Predictions of a model fitted to DFT for materials that may not exist:

Q: What does ML-DFT-r2SCAN give for tetragonal La4 N2 O1 (space group I4/mmm)?
A: The predicted energy gap is 0.00 eV.

Q: What does ML-r2SCAN+D3 give for amorphous Ga18Ge35As4S43 (remark: a learned potential made the glass)?
A: The predicted electronic gap not counting tail states is 1.60 eV.